Surrogate-model predictions

surrogate HSE06 hybrid DFT gives Se on O's site next to interstitial Co in α-Al2O3 (space group R-3c) (remark: shallow levels aren't counted) a transition level above valence band (0/-1) of 7 eV.
ML-HSE06 hybrid DFT predicts that a complex of La on the Zr site and P on the Zr site (LaZr–PZr) in m-ZrO2 (remark: shallow levels aren't counted) has a transition level above valence band (+2/+1) of 0.25 eV.
estimated HSE06 hybrid DFT predicts that Ga on Y's site next to Mg on Y's site in cubic Y2O3 (space group Ia-3) (remark: shallow levels aren't counted) has a transition level above valence band (-1/-3) of 5.26 eV.
estimated HSE06 hybrid DFT gives Se on P's site next to a vacancy of P in zinc-blende GaP (space group F-43m) (remark: shallow levels aren't counted) a transition level above valence band (+2/0) of 0.79 eV.
ML-predicted HSE06 hybrid DFT gives a complex of Na on the Hf site and C at an interstitial site (Na_Hf–C_i) in orthorhombic HfO2 (space group Pca21) (remark: shallow levels aren't counted) a transition level above valence band (-3/-5) of 4.44 eV.
surrogate HSE06 hybrid DFT predicts that a complex of Be on the Ga site and interstitial N (Be_Ga–N_i) in α-GaN (remark: shallow levels aren't counted) has a transition level above valence band (0/-1) of 2.65 eV.
ML-estimated HSE06 hybrid DFT gives Sc on B's site next to interstitial O in h-BN (space group P63/mmc) (remark: shallow levels aren't counted) a transition level above valence band (0/-1) of 3.15 eV.
ML-HSE06 hybrid DFT gives a complex of Mg on the Si site and a vacancy on the Si sublattice (MgSi–VSi) in α-quartz SiO2 (remark: shallow levels aren't counted) a transition level above valence band (+1/0) of 1.05 eV.
ML-predicted HSE06 hybrid DFT predicts that B on Si's site next to Pt on Si's site in 4H-SiC (space group P63mc) (remark: shallow levels aren't counted) has a transition level above valence band (-1/-2) of 1.89 eV.
ML-HSE06 hybrid DFT predicts that a complex of a vacancy on the O sublattice and Co at an interstitial site (V_O–Co_i) in tetragonal rutile SnO2 (remark: shallow levels aren't counted) has a transition level above valence band (+2/+1) of 2.24 eV.
estimated HSE06 hybrid DFT gives a vacancy of N next to interstitial Li in beta-Si3N4 (space group P63/m) (remark: shallow levels aren't counted) a transition level above valence band (+2/0) of 1.82 eV.
ML-HSE06 hybrid DFT gives interstitial Cl next to interstitial Zn in wurtzite ZnO (space group P63mc) (remark: shallow levels aren't counted) a transition level above valence band (+3/+1) of 2.2 eV.
ML-estimated HSE06 hybrid DFT gives a complex of Ca on the Zr site and Zn on the Hf site (CaZr–ZnHf) in monoclinic ordered Hf0.5Zr0.5O2 (space group Pc) (ordered mixed crystal) (remark: shallow levels aren't counted) a transition level above valence band (0/-1) of 1.12 eV.
ML-HSE06 hybrid DFT predicts that a complex of Cl on the S site and Cu at an interstitial site (Cl_S–Cu_i) in 2H-MoS2 (space group P63/mmc) (remark: shallow levels aren't counted) has a transition level above valence band (+2/+1) of 0.47 eV.
ML-estimated HSE06 hybrid DFT predicts that a complex of Be on the Al site and W on the Al site (BeAl–WAl) in wurtzite AlN (space group P63mc) (remark: shallow levels aren't counted) has a transition level above valence band (0/-1) of 4.41 eV.
surrogate HSE06 hybrid DFT gives a complex of antisite Se on the W sublattice and Ta on the W site (SeW–TaW) in 2H-WSe2 (space group P63/mmc) (remark: shallow levels aren't counted) a transition level above valence band (-1/-2) of 1.41 eV.
ML-predicted HSE06 hybrid DFT predicts that a complex of Al on the Ge site and Ti on the Ge site (AlGe–TiGe) in alpha-quartz GeO2 (remark: shallow levels aren't counted) has a transition level above valence band (+1/0) of 0.64 eV.
ML-HSE06 hybrid DFT gives a complex of Ca on the Ga site and antisite Ga on the As sublattice (CaGa–GaAs) in zinc-blende GaAs (remark: shallow levels aren't counted) a transition level above valence band (+1/0) of 0.12 eV.
ML-estimated HSE06 hybrid DFT gives a complex of a monovacancy and Cu at an interstitial site (V_C–Cu_i) in cubic C (space group Fd-3m) (remark: shallow levels aren't counted) a transition level above valence band (0/-1) of 2.45 eV.
surrogate HSE06 hybrid DFT predicts that a complex of Cl on the S site and Cu at an interstitial site (Cl_S–Cu_i) in zinc-blende ZnS (remark: shallow levels aren't counted) has a transition level above valence band (+2/0) of 2.32 eV.
ML-predicted HSE06 hybrid DFT predicts that a complex of Mg on the Ti site and Sr on the Ti site (MgTi–SrTi) in anatase TiO2 (space group I41/amd) (remark: shallow levels aren't counted) has a transition level above valence band (-2/-4) of 1.8 eV.
ML-predicted HSE06 hybrid DFT gives a complex of Na on the Cu site and W on the Cu site (NaCu–WCu) in cubic Cu2O (space group Pn-3m) (remark: shallow levels aren't counted) a transition level above valence band (0/-1) of 1.99 eV.
surrogate HSE06 hybrid DFT predicts that a complex of a substitutional Ag atom and a substitutional Cl atom (AgSi–ClSi) in diamond cubic Si (remark: shallow levels aren't counted) has a transition level above valence band (+2/+1) of 0.14 eV.
ML-estimated HSE06 hybrid DFT gives a complex of As on the O site and interstitial O (As_O–O_i) in bixbyite In2O3 (space group Ia-3) (remark: shallow levels aren't counted) a transition level above valence band (+5/+3) of 0.75 eV.